Surrogate-model predictions for known or invented materials:

When Si0.75Al0.15Ti0.1O1.925 glass is calculated with ML-r2SCAN (remark: a learned potential made the glass), the formation energy is -2.95 eV/atom.
We ran ML-r2SCAN+D3 on Ge0.15Sb0.14S0.71 glass (remark: a learned potential made the glass) and found that its formation energy is -0.17 eV/atom.
When Ge0.31Si0.21Te0.48 glass is calculated with ML-r2SCAN+D3 (remark: a learned potential made the glass), the formation energy is 0.08 eV/atom.
We ran ML-r2SCAN on Si0.65Sr0.26Al0.09O1.695 glass (remark: a learned potential made the glass) and found that its formation energy is -3.07 eV/atom.